glassy B-Al-O (cation ratio B:Al = 67:33)
functional: ML-r²SCAN
remark: a learned potential made the glass
ε(0): 4.71

PtTe₂ monolayer/Cu₃Au(111) interface
functional: ML-r2SCAN+rVV10
unrelaxed W_sep: 1.16 J m⁻²

Cu₂GeSe₃(010) deposited on CdP₂(100)
functional: ML-r2SCAN+rVV10
remark: this method failed a lab check
interfacial work of separation: 0.75 J m⁻²

BaCuHgInTe₄ (110) (I-4)
functional: ML-r2SCAN+rVV10
surface energy σ: 0.43 J m⁻²

SrBi₂O₄(100) on an AlF₃(10-14) substrate, fit 3
functional: ML-r2SCAN+rVV10 with HSE06 band edges
valence band offset (SrBi₂O₄ relative to AlF₃): 5.97 eV

CaB₂S₄O₁₆ (P2₁/c)
functional: ML-r²SCAN
hole effective mass: 19.4 m0

RuSeS (100) (P2₁3)
functional: ML-r²SCAN
valence band maximum below the vacuum level: 5.11 eV

Bi12GeO20 (I23)
functional: ML-r²SCAN
remark: without LO-TO splitting
highest optical phonon frequency at Γ: 709 1/cm

Na₂ScPuO₆ (01-12) (R-3), from the bulk band edges
functional: ML-r2SCAN+U
valence band maximum below the vacuum level: 5.83 eV

glassy silicon boron oxide (Si₀.₅₈B₀.₄₂O₁.₇₉)
functional: ML-r2SCAN+rVV10
remark: a learned potential made the glass
ΔEf: -2.80 eV atom⁻¹

Sm₂Al₂V₂SO₁₀ (Fmm2), 300 K
functional: ML-r²SCAN
isotope-pure lattice thermal conductivity (LTC): 4.0 W m-1 K-1

CsRb2SiF7 (P4/mbm)
functional: ML-r²SCAN
hole effective mass: 3.6 m0